Within ML-r2SCAN meta-GGA, HfAl8FeCo2Ru in #6 is found to have a position of the reflectivity dip of 468 nm. HfCd2Fe2Co2Au in F-43m was studied in ML-r2SCAN meta-GGA, where its position of the reflectivity dip equals 471 nm. Within ML-r2SCAN meta-GGA, ScCoFe2N in #123 is found to have a position of the reflectivity dip of 498 nm. Within ML-r2SCAN meta-GGA, Pm2RhSi3 in #25 is found to have a position of the reflectivity dip of 455 nm. Within ML-r2SCAN meta-GGA, Sc7Mn3Se3S5 in #10 is found to have a position of the reflectivity dip of 495 nm. Within ML-r2SCAN meta-GGA, V5CrGe2 in #115 is found to have a position of the reflectivity dip of 462 nm. Within ML-r2SCAN meta-GGA, LaNiAgSi2 in I-4m2 is found to have a position of the reflectivity dip of 661 nm. CaAu2ZnGa in #55 was studied in ML-r2SCAN meta-GGA, where its position of the reflectivity dip equals 575 nm. Sc5YS4 in Cccm was studied in ML-r2SCAN+rVV10, where its position of the reflectivity dip equals 407 nm. Within ML-r2SCAN+rVV10, AgCuS2 in P-6 is found to have a position of the reflectivity dip of 479 nm. Within ML-r2SCAN meta-GGA, CaCuAs2 in Cmcm is found to have a position of the reflectivity dip of 465 nm. Within ML-r2SCAN meta-GGA, Sc3V3Fe7Re4Os3 in Cmc21 is found to have a position of the reflectivity dip of 493 nm. Y4Al3Ge5 in #187 was studied in ML-r2SCAN meta-GGA, where its position of the reflectivity dip equals 472 nm. RbBi3TeAu3 in #12 was studied in ML-r2SCAN+rVV10, where its position of the reflectivity dip equals 520 nm. ordered Y14InTe8.5S1.5P3 in #82 was studied in ML-r2SCAN+rVV10, where its position of the reflectivity dip equals 498 nm. Within ML-r2SCAN meta-GGA, La2PdAg2 in #38 is found to have a position of the reflectivity dip of 449 nm. Within ML-r2SCAN meta-GGA, Pd3In2Sb in #38 is found to have a position of the reflectivity dip of 527 nm. Ta2As2C3 in P2 was studied in ML-r2SCAN+rVV10, where its position of the reflectivity dip equals 531 nm. Within ML-r2SCAN+rVV10, Rh3Zn2Ge2 in #166 is found to have a position of the reflectivity dip of 540 nm. TiVCr in #38 was studied in ML-r2SCAN meta-GGA, where its position of the reflectivity dip equals 443 nm. AlIn2Ag6Au3Se12 in #12 was studied in ML-r2SCAN meta-GGA, where its position of the reflectivity dip equals 525 nm. Within ML-r2SCAN meta-GGA, BaIn12Cu2Pt3Rh6 in #123 is found to have a position of the reflectivity dip of 477 nm. Zr6CoPt2 in #38 was studied in ML-r2SCAN meta-GGA, where its position of the reflectivity dip equals 442 nm. Within ML-r2SCAN meta-GGA, Ga4AgIn in #123 is found to have a position of the reflectivity dip of 572 nm. Within ML-r2SCAN meta-GGA, Ag5Zn2Al5 in #12 is found to have a position of the reflectivity dip of 545 nm. Al3SnB in #29 was studied in ML-r2SCAN meta-GGA, where its position of the reflectivity dip equals 516 nm. Within ML-r2SCAN meta-GGA, Cu6AlGe in Pmm2 is found to have a position of the reflectivity dip of 527 nm. Al3Ga2AgPd18 in #123 was studied in ML-r2SCAN meta-GGA, where its position of the reflectivity dip equals 609 nm. Ca2LaSi6 in #191 was studied in ML-r2SCAN meta-GGA, where its position of the reflectivity dip equals 451 nm. Within ML-r2SCAN meta-GGA, ordered YCu2Sn0.5Ge0.5P in #123 is found to have a position of the reflectivity dip of 533 nm. Within ML-r2SCAN meta-GGA, ScIr5B in P4/mmm is found to have a position of the reflectivity dip of 476 nm. Th2NiBi2 in I4/mmm was studied in ML-r2SCAN meta-GGA, where its position of the reflectivity dip equals 566 nm.